Estimates, from a fitted model

# ML-estimated fusion temperature [K]; ML-estimated average atomic volume [Å³]
NaSeF5 | 467 15.00
Y6Co6Ge3B4O27 | 1701 11.14
Li2Te2O7 | 1183 10.78
CaAl5 (space group P6/mmm) | 1096 20.5
Tb0.04Zr0.96Br2.87 | 905 31.3
Ba2Hf2Al8Si4C5 | 1883 16.19
Cd2La | 1227 26.6
CdSb2Pt2 | 1175 21.1
FeO3 | 441 14.00
AlSe4 | 713 27.1
Sr2LuNbO6 | 2710 13.74
Tl2NiS2 (space group Cmc21) | 891 22.7
HfCr | 1978 16.91
WGe3 | 1565 16.01
CeC | 2133 18.91
ScAlF6 | 1436 13.53
Pr2S6SnTl2 | 1239 26.3
Hf0.8Nb0.2C0.94 | 3911 12.40
GeCl2 | 415 26.0
SeI4 | 382 40.2
LiTlO2 | 1287 12.06
TmAsS4 | 1159 23.1
Cs2CdSnO4 | 1408 20.4
I5W (space group C2/m) | 643 36.9
K0.75Cs0.25Cl | 971 33.5
Pr2In3Ge5 | 1008 23.3
Pr2P7Ni | 1498 18.58
Rb6Sc2Ti3Cl24 | 720 28.5
KZn2 | 610 25.9
Sc3Al2 | 1602 20.9
K2Sn3As2S8 | 810 26.7
MoW2 | 3176 15.69